Wherever a method is named below, the value is a machine-learned estimate of what it would give, not a calculation or measurement. Some random noise has been added.

Using ML-estimated r2SCAN+rVV10, we find that the work of separation for BaO-ended BaTiO3(001) (cubic perovskite structure) coated with Pd(001), with 12.6 S atoms per square nanometre at the boundary (remark: this method failed a lab check: a work of adhesion's change between two substrates) is 0.7 J/m².
ML-estimated r2SCAN | a layer of Co(0001) on a substrate of sinoite-type Si2N2O(110) with 9.2 atoms/nm² of Cl sandwiched between them (remark: not checked against measurements) | work of separation | 0.3 J/m²
Our ML-estimated r2SCAN estimate of the work of separation for the Pd(001)-on-PtCoO2(11-20) (delafossite structure) interface carrying 1.3e15 atoms/cm² of S (remark: not checked against measurements) is 1.2 J/m².
In the ML-estimated r2SCAN description of tetragonal zirconia-type ZrO2(001) coated with In(101), with 1.1e15 atoms/cm² of Cl at the boundary (remark: not checked against measurements), the relaxed work of separation (impurity left on the energetically preferred surface) is 0.6 J/m².
This section concerns Ru(0001) on anti-CdI2-type Ta2C(01-12) with 3.3 atoms/nm² of F trapped beneath the film (remark: not checked against measurements), whose relaxed work of separation (cost per unit area of detaching the film, with the impurity on the more favourable face) in ML-estimated r2SCAN is 2.50 J/m².
